{"formula": "CuCd2O3", "sg": "Immm", "case": "(103) surface", "xc": "ML-r²SCAN+U+rVV10", "valence band maximum below the vacuum level [eV]": 4.96}
{"formula": "Tl2Hf3Te7(41-50) surface", "sg": "No. 176", "xc": "ML-r²SCAN+rVV10", "valence band maximum below the vacuum level [eV]": 4.92}
{"formula": "SrPb(BO3)2(10-14) surface", "sg": "No. 148", "xc": "ML-r2SCAN meta-GGA", "valence band maximum below the vacuum level [eV]": 6.28}
{"formula": "GaFeGeO5(201) surface", "sg": "No. 62", "xc": "ML-r2SCAN meta-GGA", "valence band maximum below the vacuum level [eV]": 6.73}
{"formula": "BaYb2O4(130) surface", "sg": "No. 63", "xc": "ML-r2SCAN meta-GGA", "valence band maximum below the vacuum level [eV]": 3.64}
{"formula": "Zn(OH)2·H2O(10-4) surface", "sg": "No. 1", "xc": "ML-r2SCAN meta-GGA", "valence band maximum below the vacuum level [eV]": 6.45}
{"formula": "TiZr2N4(203) surface", "sg": "No. 12", "xc": "ML-r2SCAN meta-GGA", "valence band maximum below the vacuum level [eV]": 5.04}
{"formula": "MgTe", "sg": "Pbca", "case": "(100) surface", "xc": "ML-r2SCAN meta-GGA", "valence band maximum below the vacuum level [eV]": 6.17}